Properties predicted by machine learning (not calculations).

Crystal, Symmetry, Theory, Remark, Result
Si0.5625Ge0.3125Sn0.125/Si0.34375Ge0.65625 on GaAs(001), -, ML-HSE06 + spin-orbit coupling, this method failed a lab check, conduction band offset (second layer relative to the first layer) 0.1 eV
AgIn₂O₂(OH)₄, No. 2, ML-r2SCAN+rVV10, -, hole effective mass m_h* 7 m_e